Estimated by a model fitted to DFT

cubic yttrium(III) oxide, substitutional Ca impurity at the Y site complexed with a substitutional Mg impurity at the Y site by surrogate HSE06 => association energy (energy cost of separating the pair) for neutral pair from neutral constituents 0.94 eV
bixbyite indium sesquioxide (No. 206), substitutional Te impurity at the O site complexed with the O self-interstitial by estimated HSE06 => association energy (energy cost of separating the pair) for neutral pair from neutral constituents 0.73 eV
diamond-cubic Ge (Fd-3m), Ba on Ge's site next to Sn on Ge's site by surrogate HSE06 => association energy (energy cost of separating the pair) for Fermi energy at mid-gap 0.33 eV
wurtzite ZnO (P63mc), Mg on Zn's site next to interstitial vanadium (V, which isn't a vacancy) by ML-predicted HSE06 => association energy (energy cost of separating the pair) for Mg_Zn[0] + vanadium_i[+2] ⇌ (Mg_Zn-vanadium_i)[+2] 0.01 eV
rutile titanium(IV) oxide, interstitial Fe complexed with interstitial N by surrogate HSE06 => association energy (energy cost of separating the pair) for Fe_i[+3] + N_i[+4] ⇌ (Fe_i-N_i)[+7] -0.5 eV
4H-carborundum, substitutional Be impurity at the C site complexed with a substitutional O impurity at the C site by surrogate HSE06 => association energy (energy cost of separating the pair) for Be_C[-2] + O_C[+1] ⇌ (Be_C-O_C)[-1] 1.52 eV
gallium mononitride, substitutional Cl impurity at the N site complexed with a substitutional Sn impurity at the Ga site by ML-estimated HSE06 => association energy (energy cost of separating the pair) for Cl_N[+2] + Sn_Ga[+1] ⇌ (Cl_N-Sn_Ga)[+3] -1.42 eV
zinc-blende SiGe, substitutional Br impurity at the Si site complexed with interstitial Co, ordered mixed crystal by ML-HSE06 => association energy (energy cost of separating the pair) for neutral pair from neutral constituents 1.01 eV
α-aluminium oxide, substitutional La impurity at the Al site complexed with a substitutional Sb impurity at the Al site by ML-predicted HSE06 => association energy (energy cost of separating the pair) for La_Al[0] + Sb_Al[-2] ⇌ (La_Al-Sb_Al)[-2] 0.64 eV
zinc-blende CdTe (F-43m), F on Te's site next to interstitial H by ML-estimated HSE06 => association energy (energy cost of separating the pair) for F_Te[+1] + H_i[+1] ⇌ (F_Te-H_i)[+2] 0.44 eV
α-quartz silicon(IV) oxide (No. 154), substitutional Ga impurity at the Si site complexed with interstitial vanadium by ML-estimated HSE06 => association energy (energy cost of separating the pair) for Ga_Si[0] + vanadium_i[+2] ⇌ (Ga_Si-vanadium_i)[+2] 1.58 eV
hafnium zirconate (No. 7), O vacancy complexed with interstitial Fe, ordered mixed crystal by ML-predicted HSE06 => association energy (energy cost of separating the pair) for neutral pair from neutral constituents 0.88 eV
magnesium monoxide, substitutional Al impurity at the Mg site complexed with a substitutional C impurity at the Mg site by estimated HSE06 => association energy (energy cost of separating the pair) for Al_Mg[+1] + C_Mg[0] ⇌ (Al_Mg-C_Mg)[+1] 0.48 eV
monoclinic hafnium dioxide (No. 14), substitutional As impurity at the O site complexed with the O self-interstitial by ML-HSE06 => association energy (energy cost of separating the pair) for As_O[+5] + O_i[0] ⇌ (As_O-O_i)[+5] 3.38 eV
indium gallium zinc oxide (No. 10), substitutional Hf impurity at the Ga site complexed with a substitutional Lu impurity at the In site, ordered mixed crystal by surrogate HSE06 => association energy (energy cost of separating the pair) for Fermi energy at the conduction band edge 0.13 eV
monoclinic zirconium oxide, substitutional In impurity at the Zr site complexed with a substitutional W impurity at the Zr site by ML-HSE06 => association energy (energy cost of separating the pair) for In_Zr[-1] + W_Zr[0] ⇌ (In_Zr-W_Zr)[-1] 0.11 eV
disilicon dinitride oxide (No. 36), substitutional Ag impurity at the Si site complexed with a substitutional Be impurity at the Si site by ML-predicted HSE06 => association energy (energy cost of separating the pair) for Ag_Si[+1] + Be_Si[0] ⇌ (Ag_Si-Be_Si)[+1] 1.48 eV
β-trisilicon tetranitride, substitutional Al impurity at the Si site complexed with interstitial Na by ML-HSE06 => association energy (energy cost of separating the pair) for Fermi energy at the valence band edge 0.17 eV
cubic scandium(III) oxide (No. 206), substitutional C impurity at the O site complexed with a substitutional Ta impurity at the Sc site by ML-predicted HSE06 => association energy (energy cost of separating the pair) for C_O[-2] + Ta_Sc[+1] ⇌ (C_O-Ta_Sc)[-1] 1.68 eV
zinc-blende GaAs (F-43m), Se on As's site next to interstitial Ni by ML-HSE06 => association energy (energy cost of separating the pair) for neutral pair from neutral constituents 0.04 eV
monoclinic gallia, substitutional Ta impurity at the Ga site complexed with interstitial Cu by surrogate HSE06 => association energy (energy cost of separating the pair) for Ta_Ga[0] + Cu_i[-1] ⇌ (Ta_Ga-Cu_i)[-1] 0.63 eV
indium monophosphide, substitutional Ag impurity at the In site complexed with a substitutional Ga impurity at the In site by ML-predicted HSE06 => association energy (energy cost of separating the pair) for Ag_In[-1] + Ga_In[0] ⇌ (Ag_In-Ga_In)[-1] 0.06 eV
quartz-type germanium oxide, Ge on the O site complexed with the Ge vacancy by ML-estimated HSE06 => association energy (energy cost of separating the pair) for Ge_O[+1] + V_Ge[0] ⇌ (Ge_O-V_Ge)[+1] 8.83 eV
cubic boron nitride, substitutional Al impurity at the B site complexed with a substitutional S impurity at the N site by ML-predicted HSE06 => association energy (energy cost of separating the pair) for Al_B[0] + S_N[+1] + 2 e⁻ ⇌ (Al_B-S_N)[-1] -0.63 eV